Estimates, from a fitted model

# ML-estimated band gap energy [electron volts]; ML-estimated nanoindentation hardness [HV]; ML-estimated atomic volume [Å³/atom]; ML-estimated electronic dielectric constant; ML-estimated thermal conductivity [W/(m K)]
CaBiCl₀.₉₈Br₀.₀₂O₂ 3.61, 225, 19.28, 3.92, 1.8
TaN1.6Te0.4 0.76, 1101, 14.00, 11.7, 11
Ca₀.₁Sr₀.₉BiClO₂ (space group No. 63) 3.52, 204, 19.77, 3.95, 1.3
YbHO₂ 4.56, 717, 10.54, 3.57, 4.4
Sm₀.₄TaIn₀.₆O₄ 4.37, 765, 12.44, 4.48, 2.6
Rb2AgAsS4 2.16, 104, 28.6, 4.15, 0.62
TlRb(PS4)2 2.57, 117, 26.1, 4.75, 0.78
GdLiSe4Si 2.71, 250, 24.1, 6.3, 1.1
Cu₁.₀₀₁Ga₄.₀₃₅₁In₀.₃₅₀₉Se₈.₆₁₃ 1.69, 306, 24.2, 7.1, 2.1
BiMgClO₂ 3.69, 298, 17.30, 3.91, 2.1
iron germanium sulfide 1.01, 294, 18.74, 9.2, 2.1
Co₂Ni₃O₆ 1.79, 778, 9.58, 5.6, 10
NaV₂Cl₂.₉₆Br₀.₀₄O₁₃ 2.81, 188, 14.45, 3.21, 1.4
Sr₃BiP₂.₄As₀.₆O₁₂ 3.91, 436, 13.93, 3.21, 1.4
Ni₀.₁Co₀.₉TiO₃ 2.25, 737, 10.29, 5.2, 3.5
Ga₂Sm₃Na₃Ge₃Se₁₅ 2.17, 339, 25.4, 6.4, 0.73
GaCo3O6 1.89, 1370, 9.55, 5.9, 7.6
GaH₃NCl₃ 5.54, 92, 17.68, 2.65, 1.5
Cs₂Pb₃Bi₂S₁₀ 1.39, 101, 29.1, 7.5, 0.59
RbSeI3 1.41, 57, 40.9, 5.9, 0.38
P0.97As0.03 0.49, 377, 20.3, 9.8, 14
Fe0.17ZrS0.04Se1.96 0.41, 295, 23.6, 11.8, 1.9
Bi₀.₄₆Sb₁.₅₄Se₂.₈S₀.₂ (space group No. 62) 1.02, 86, 27.0, 15.9, 0.60
TeCl2 2.32, 93, 29.7, 5.0, 1.2
SiS₀.₀₂Se₁.₉₈ 1.80, 112, 28.4, 4.88, 4.1
CrLaTeO 1.06, 388, 21.1, 8.2, 3.6
Al3SbP2 (space group F-43m) 1.84, 618, 23.0, 8.5, 21
Cs₃Er₁.₇I₉Y₀.₃ 3.59, 66, 45.1, 3.63, 0.40
Cu₂VRb₂Se₄ 1.48, 215, 25.9, 5.6, 1.0
Na₁.₂K₀.₈S 2.74, 72, 25.9, 3.25, 3.6
VScCa₂O₆ 2.57, 910, 11.74, 4.73, 3.2
LiCoCu3Se4 0.94, 248, 19.34, 8.7, 2.8